Within ML-r2SCAN meta-GGA, Rb3MgScB4O10 in Cmc21 is found to have an average electron effective mass of 0.62 m₀.

Within ML-r2SCAN+rVV10, SrCaTbBiO6 in P21 is found to have an average electron effective mass of 0.73 m₀.

Within ML-r2SCAN meta-GGA, YGa3O6 in P2/c is found to have an average electron effective mass of 0.35 m₀.

Within ML-r2SCAN meta-GGA, Li3ScO3 in P-31m is found to have an average electron effective mass of 1.80 m₀.

Bi6TiF22 in P-1 was studied in ML-r2SCAN meta-GGA, where its average electron effective mass equals 20.4 m₀.

Within ML-r2SCAN+U, Cs2K2FeO4 in P-1 is found to have an average electron effective mass of 17.6 m₀.

KPO3 in Pbcn was studied in ML-r2SCAN meta-GGA, where its average electron effective mass equals 0.53 m₀.

Within ML-r2SCAN+rVV10, Na3Tl3In2Cl8 in P-1 is found to have an average electron effective mass of 0.60 m₀.

Within ML-r2SCAN meta-GGA, ScGe3N5 in P21 is found to have an average electron effective mass of 0.45 m₀.

Li7IrO6 in R3 was studied in ML-r2SCAN meta-GGA, where its average electron effective mass equals 13.1 m₀.

Within ML-r2SCAN meta-GGA, La2GaN3 in Cmc21 is found to have an average electron effective mass of 0.79 m₀.

C28H18V6O10Zn2 in P-1 was studied in ML-r2SCAN+rVV10, where its average electron effective mass equals 13.4 m₀.